Estimated by a model fitted to DFT

AlP(110) (F4̄3m) covered by LaCrO₃(001) (Pnma) was studied in estimated r2SCAN+rVV10, where its interface separation energy equals 2.16 J m⁻².